# Machine-learning estimates for real and hypothetical materials (not calculations)

- MnPd14Ag (P4/mmm): ML-DFT-r2SCAN hydrostatic bulk modulus 172 GPa
- AgHP2O6 (C2/c): ML-r2SCAN+rVV10 hydrostatic bulk modulus 35 GPa